Estimated by a model fitted to DFT

## Pnnm RuSb2(110) on P42/mnm NiF2(100)
ML-r2SCAN+rVV10 results
work of separation W_sep: 0.61 J m⁻²

## Cs2SnCl6(110) on Bi4Ge3O12(110)
ML-r2SCAN+rVV10 results
work of separation W_sep: 0.33 J m⁻²

## ZrRu(110) on ZrAl3(101)
ML-r2SCAN+rVV10 results
work of separation W_sep: 3.43 J m⁻²

## Ag2O3(010) on ZnWO4(110)
ML-r2SCAN+rVV10 results
work of separation W_sep: 1.65 J m⁻²

## TlF(001) on Cu2ZnSiTe4(103)
ML-r2SCAN+rVV10 results
work of separation W_sep: 0.34 J m⁻²

## Sr(0001) on Tm(0001)
ML-r2SCAN+rVV10 results
work of separation W_sep: 1.48 J m⁻²

## SrGa4(112) on K(110)
ML-r2SCAN+rVV10 results
work of separation W_sep: 0.8 J m⁻²

## NiTe2(0001) on FeNi3(111)
ML-r2SCAN+rVV10 results
work of separation W_sep: 2.13 J m⁻²

## CaF2(111) on Cu3PSe4(010)
ML-r2SCAN+rVV10 results
work of separation W_sep: 0.32 J m⁻²

## TaSb2(10-1) on Ir(100)
ML-r2SCAN+rVV10 results
work of separation W_sep: 3.33 J m⁻²

## LuMg(100) on monoclinic Ga2O3(100)
ML-r2SCAN+rVV10 results
remark: this method failed a lab check: work of separation
work of separation W_sep: 2.72 J m⁻²

## β-W(110) on Ti3O(10-11)
ML-r2SCAN+rVV10 results
work of separation W_sep: 4.82 J m⁻²

## InSe(0001) [P63/mmc] on ZnFe2O4(111)
ML-r2SCAN+rVV10 results
work of separation W_sep: 0.41 J m⁻²

## Pm-3n Cr3Si(100) on Fd-3m LaMg2(111)
ML-r2SCAN+rVV10 results
work of separation W_sep: 2.97 J m⁻²

## Ag2O(110) on CdTe(110)
ML-r2SCAN+rVV10 results
work of separation W_sep: 1.24 J m⁻²

## I41/amd Sn(101) on Cmcm ScGe2(010)
ML-r2SCAN+rVV10 results
work of separation W_sep: 1.61 J m⁻²